{"formula": "amorphous TiO2-Ta2O5-PbO-SiO2 (17 mol% PbO, 13.6 mol% Ta2O5 and 10.2 mol% SiO2, balance TiO2)", "xc": "ML-r2SCAN+rVV10", "remark": "a learned potential made the glass", "formation energy [eV/atom]": -3.0}
{"formula": "amorphous Al2O3-ZrO2-Ta2O5 (43.4 mol% Al2O3 and 3.7 mol% Ta2O5, balance ZrO2)", "xc": "ML-r2SCAN with HSE06's shift", "remark": "a learned potential made the glass; this method failed a lab check", "predicted Tauc gap [eV]": 5.3}
{"formula": "amorphous Ta84C10N6 (mass density 2.227 g cm⁻³)", "xc": "ML-DFT-r2SCAN", "remark": "a learned potential made the glass", "static dielectric constant": 18}
{"formula": "phenakite (beryllium silicate)", "case": "H at an interstitial site", "xc": "an ML model of the study of a defect (r2SCAN, against HSE06's band edges)", "remark": "further charges may be stable", "defect's formation energy in mid-gap, under the growth that favours it [eV]": 2.3}
{"formula": "CrRhSnO6", "sg": "P42nm", "xc": "ML-DFT-HSE06", "predicted band gap [eV]": 0.7}
{"formula": "MnO2(110) [P42/mnm]/SrTiO3(100) [Pm-3m] junction", "xc": "ML-r2SCAN+rVV10", "remark": "this method failed a lab check", "work of separation [J/m²]": 1.5}
{"formula": "P6H17Ag2N3O5Se2", "sg": "P21", "xc": "ML-r2SCAN+rVV10", "hole mass [m_e]": 2.6}
{"formula": "RbSmSe2", "sg": "F222", "xc": "ML-r2SCAN and r2SCAN+rVV10", "static permittivity": 12}